# Learned estimates of DFT results for real and hypothetical materials (not calculations)

[ML-r2SCAN+U] monoclinic Mn2 Ni1 O12 P3 (C2): formation energy = -2.18 eV/atom
[ML-r2SCAN+rVV10] amorphous In35Fe32Zr19Sn14 oxide (remark: a learned potential made the glass): Young's modulus = 113 GPa
[ML-DFT (r2SCAN)] rhombohedral N4 Ni1 Ti6(10-17) surface (R-3m): adsorption energy of OH by r2SCAN = -2.41 eV
[ML-DFT (r2SCAN)] PrRu2SiC (Cmcm), Ru and C on each other's sites, charge: 0: energy to exchange two nearby atoms = 2.54 eV
[ML-r2SCAN+rVV10] amorphous 42.2ZnO–24.9WO3–24.9GeO2–8.1In2O3 (mol%) (remark: a learned potential made the glass): formation energy = -1.87 eV/atom
[an ML model of a dielectric-dependent hybrid+SOC] interface of Ba0.5Sr0.5Hf0.5Sn0.5O3 with KNb0.5Ta0.5O3 on SrZrO3(001) (remark: this method failed a lab check): electron barrier from the first layer into the second = -2.96 eV
[ML-DFT (r2SCAN)] tetragonal Au2 Rh1 Sn1 Sr1 (P4/nmm): shear modulus = 22.1 GPa
[ML-r2SCAN+rVV10] V(110)/IrO2(110) interface (remark: this method failed a lab check): work of separation = 5.43 J/m²
[ML-hybrid DFT (HSE06)] rhombohedral Ge3 S12 Y4 (R3c): predicted band gap = 3.04 eV
[ML-r2SCAN+rVV10 with HSE06 band edges] bct In(001)/6H SiC(0001)B Schottky contact (remark: this method failed a lab check): electron barrier = 1.35 eV
[ML-DFT (r2SCAN)] monoclinic Ba1 O11 Re2 Sn3 (P2_1/c), absolute temperature 300 K: isotopically pure lattice thermal conductivity = 2.67 W/(m K)
[ML-DFT (r2SCAN)] tetragonal Ag1 Fe2 Mn1 Sc4 (P4/mmm): predicted band gap = 0.00 eV